compound; space group; system; theory; phonon frequency at which cumulative κ_lat reaches 90% of the total [cm^-1]
cesium strontium iron fluoride Cs6SrFe5F22; P-4; evaluated at temperature T = 300 K; ML-r2SCAN+U; 158